Surrogate-model predictions for known or invented materials (not first-principles results)

Within ML-r²SCAN, As<sub>2</sub>TeS<sub>2</sub> (space group Cc, No. 9) is found to have a valence-band hole effective mass of 0.98 m0.